Surrogate-model predictions

{"formula": "Fm-3m Na2Se(111) on P21/c As2Se3(010)", "xc": "surrogate r2SCAN+rVV10", "work of separation [J/m²]": 0.33}
{"formula": "rock-salt InTe (111)/pyrite-type PdAs2 (111) interface", "xc": "surrogate r2SCAN+rVV10", "work of separation [J/m²]": 1.45}
{"formula": "cubic ZrRh3 (100)/L12 HfIr3 (111) interface", "xc": "surrogate r2SCAN+rVV10", "work of separation [J/m²]": 4.85}
{"formula": "hexagonal TaSi2 (10-10)/cubic SrHg (100) interface", "xc": "surrogate r2SCAN+rVV10", "work of separation [J/m²]": 2.14}
{"formula": "tetragonal TaAs (103)/rhombohedral BiAlO3 (11-20) interface", "xc": "surrogate r2SCAN+rVV10", "remark": "this method failed a lab check: work of separation", "work of separation [J/m²]": 1.35}
{"formula": "hexagonal MgTe (10-10)/monoclinic ZrSe3 (001) interface", "xc": "surrogate r2SCAN+rVV10", "work of separation [J/m²]": 0.23}
{"formula": "P63/mmc YSF(0001) on R-3m TlErS2(0001)", "xc": "surrogate r2SCAN+rVV10", "work of separation [J/m²]": 0.42}
{"formula": "pyrite-type RuTe2 (100)/orthorhombic Ba2PdF6 (100) interface", "xc": "surrogate r2SCAN+rVV10", "work of separation [J/m²]": 0.81}